Rough figures, taken from calculations and perturbed at random.

Within approximate HSE06 hybrid DFT, the metastable Ec − ε(-/2-) for Hf vacancy in monoclinic HfO2 (P21/c) (remark: the host may rearrange around v_Hf(-1)) comes to 3.86 eV.
The approximate r2SCAN meta-GGA prediction for the interfacial segregation energy relative to bulk AlN of As replacing N at the interface between AlN and the GaN(0001) substrate (2.85×10¹⁴/cm²) is -1.6 eV.
Approximate r²SCAN+rVV10 with HSE06 band edges puts the valence band discontinuity ΔEv (positive if higher in the film) for Fd-3m ZnAl2O4(100) on an I4/mmm Ba2SnO4(001) substrate at -2.23 eV.
The short answer is that the approximate HSE06 hybrid DFT binding energy of the complex ((Sr_{La}-V_{La})^4- formed from Sr_{La}^- + V_{La}^3-, > 0 is attractive) for the vacancy-strontium pair (V_{La}–Sr_{La}) in rhombohedral perovskite LaAlO3 is about -0.09 eV.
Approximate r2SCAN meta-GGA puts the segregation energy at the most favorable site for Ta with Be in solid solution (650 K) at -2.67 eV.
Entry for the hydrogen-vacancy pair (H_{i}–V_{La}) in rhombohedral LaAlO3 (remark: the host may rearrange around v_La–H_i(0)): approximate HSE06 hybrid DFT binding energy of the complex (neutral pair from neutral constituents, > 0 is attractive) = 7.14 eV.
Based on approximate r²SCAN+rVV10 with HSE06 band edges, the valence band discontinuity ΔEv (positive if higher in the film) for Fm-3m MgO(100) on a Pnma SrCaSi(100) substrate is estimated at about -4.1 eV.
Based on approximate HSE06 hybrid DFT, the segregation energy from bulk Ge for In in place of Ge or Si at the interface of Ge on Si(001) (1.69×10¹⁴ per cm²) is estimated at about -0.03 eV.
If you need the unrelaxed work of separation W_sep for the W(110)/1L SnS contact (remark: the sheet didn't stay whole), approximate r²SCAN+rVV10 gives about 4.28 J m⁻².
The approximate HSE06 hybrid DFT number for the metastable Ec − ε(0/-) of the carbon-beryllium pair (C_{P}–Be_{In}) in zinc-blende InP is 1.26 eV.
In the approximate HSE06 + SOC description of the junction between Ga0.1875Al0.8125Sb and GaSb, strained to GaSb (110), the conduction band discontinuity ΔEc (positive if higher in the second layer) is about -0.46 eV.
